Estimates from a network trained on simulations for possibly hypothetical materials (not simulated directly):

ML-r2SCAN gives LuBiAs2N2 in P21/c an ε_inf of 13.8.